Task: estimate the ML-r2SCAN+rVV10 with HSE06 band edges result for La on Sr's site in Sr4SbAsO (space group I4mm) (remark: further charges may be stable).
Answer: transition level below conduction band (+1/0) 0.0 eV

Task: estimate the ML-r2SCAN+rVV10 with HSE06 band edges result for a tellurium self-interstitial in cubic Zn₈Te₇Se (space group No. 216) (remark: further charges may be stable).
Answer: transition level below conduction band (+1/0) 1.7 eV

Task: estimate the ML-r2SCAN with HSE06 band edges result for a germanium substitutional on beryllium in orthorhombic Zn₃BeO₄ (space group No. 31) (remark: further charges may be stable).
Answer: transition level below conduction band (+1/0) 0.5 eV

Q: What does ML-DFT-HSE06 give for a cobalt substitutional on beryllium in tetragonal KBeSb (space group No. 129) (remark: further charges may be stable)?
A: The transition level below conduction band (+1/0) is 1.6 eV.